According to ML-r²SCAN+rVV10, a-Si$_{4}$As$_{8}$Sb$_{10}$Se$_{78}$ (remark: a learned potential made the glass) has a formation energy of 0.0 eV atom⁻¹.

According to ML-r²SCAN+rVV10, a-Si$_{56}$N$_{44}$ (at.%, ρ = 2.512 g/cm³) (remark: a learned potential made the glass) has a formation energy of -0.7 eV atom⁻¹.

At the ML-r²SCAN+rVV10 level, a-(TiO$_{2}$)$_{0.795}$(La$_{2}$O$_{3}$)$_{0.133}$(Lu$_{2}$O$_{3}$)$_{0.072}$ (remark: a learned potential made the glass) shows a formation energy of -3.5 eV atom⁻¹.

At the ML-r²SCAN+rVV10 level, amorphous Sb23Sr15Te56Se6 (remark: a learned potential made the glass) shows a formation energy of -0.3 eV atom⁻¹.